Neural-network predictions for real and hypothetical materials:

compound; functional; remark; effective workfunction Φ_eff [eV]
W3Ga on top of a-SiO2; ML-r2SCAN meta-GGA; "a learned potential made the glass; this method failed a lab check"; 4.3
InCu on top of a-SiO2; ML-r2SCAN meta-GGA; "a learned potential made the glass; this method failed a lab check"; 4.1
Ni3Mo on top of a-Al2O3; ML-r2SCAN meta-GGA; "a learned potential made the glass; this method failed a lab check"; 4.4
W3Os on top of a-ZrO2, with 2 O/nm² at the interface; ML-r2SCAN meta-GGA; "a learned potential made the glass; this method failed a lab check"; 4.2
Ti3Ca on amorphous Al2O3; ML-r2SCAN meta-GGA; "a learned potential made the glass; this method failed a lab check"; 3.2
Ta3Nb on top of a-HfO2, with 2 O/nm² at the interface; ML-r2SCAN meta-GGA; "a learned potential made the glass; this method failed a lab check"; 3.8
crystalline Hf3MoN4 on top of a-ZrO2; ML-r2SCAN meta-GGA; "a learned potential made the glass; this method failed a lab check"; 3.5
Ru3Be on top of a-ZrO2, with 7 O/nm² at the interface; ML-r2SCAN meta-GGA; "a learned potential made the glass; this method failed a lab check"; 4.9
Ni3Sc on top of a-ZrO2, with 2 O/nm² at the interface; ML-r2SCAN meta-GGA; "a learned potential made the glass; this method failed a lab check"; 3.9
TaV on top of a-HfO2; ML-r2SCAN meta-GGA; "a learned potential made the glass; this method failed a lab check"; 3.8
AlZn on top of a-Al2O3; ML-r2SCAN meta-GGA; "a learned potential made the glass; this method failed a lab check"; 3.7
Ti3Ru on top of a-SiO2; ML-r2SCAN meta-GGA; "a learned potential made the glass; this method failed a lab check"; 3.8
crystalline Ni3Ga on top of a-HfO2; ML-r2SCAN meta-GGA; "a learned potential made the glass; this method failed a lab check"; 4.5
Zr3Tl on top of a-ZrO2; ML-r2SCAN meta-GGA; "a learned potential made the glass; this method failed a lab check"; 3.7
crystalline Pt3TiC4 on top of a-ZrO2; ML-r2SCAN meta-GGA; "a learned potential made the glass; this method failed a lab check"; 4.4
HfSc on top of a-ZrO2; ML-r2SCAN meta-GGA; "a learned potential made the glass; this method failed a lab check"; 3.6